crystal; functional; remark; static k value
amorphous Hf0.79Sn0.21O2; ML-r2SCAN meta-GGA; a learned potential made the glass; 17.9